Machine-learning estimates, not calculations

* P-62m Pd2Si(11-21) on P6/mmm LaZn5(0001): surrogate r2SCAN+rVV10 work of separation 2.77 J/m²
* NiGe(001)/Pt(100): surrogate r2SCAN+rVV10 work of separation 4.12 J/m²
* Ag(001)/YSi(010) interface: surrogate r2SCAN+rVV10 (remark: this method has passed no lab check, and failed one on pairs that react) work of separation 1.8 J/m²
* P4/mmm NbRu(101) on P-4m2 InGaSb2(100) [zincblende (110)]: surrogate r2SCAN+rVV10 (remark: this method failed a lab check: work of separation) work of separation 2.27 J/m²